Surrogate-model predictions

Calculations on the Be(Al)–Na(Al) complex in AlAs with ML-HSE06 yield a binding energy E_b (E_F at the CBM, positive = bound) of -0.62 eV. With surrogate HSE06, we obtain for interstitial Li next to interstitial Na in diamond-cubic Ge (Fd-3m) a binding energy E_b (Li(i)^{+} + Na(i)^{+} + 2 e⁻ ⇌ (Li(i)-Na(i))^{0}, positive = bound) of 0.05 eV. With ML-estimated HSE06, we obtain for the C(O)–Li(i) complex in α-quartz SiO2 (P3221) (remark: shallow levels aren't counted) a donor level (+/0) above E_v of 3.28 eV. Calculations on the Lu(Hf)–N(O) complex in orthorhombic HfO2 (Pca21) with estimated HSE06 yield a binding energy E_b (Lu(Hf)^{-} + N(O)^{3+} ⇌ (Lu(Hf)-N(O))^{2+}, positive = bound) of 0.68 eV. With estimated r2SCAN, we obtain for vacancy-assisted diffusion of substitutional oxygen on molybdenum sites in Mo a migration barrier of 1.31 eV. With ML-predicted HSE06, we obtain for Sn on Ga's site next to interstitial P in zinc-blende GaP (F-43m) (remark: shallow levels aren't counted) a donor level (+/0) above E_v of 0.7 eV. Calculations on arsenic interstitial migration in cubic ZnS (F-43m) (zinc-blende, q = +1) with surrogate r2SCAN yield a migration barrier of 0.82 eV. Calculations on Al on Si's site next to Ru on C's site in 3C-SiC (F-43m) with ML-HSE06 yield a binding energy E_b (Al(Si)^{-} + Ru(C)^{4+} ⇌ (Al(Si)-Ru(C))^{3+}, positive = bound) of 2.46 eV.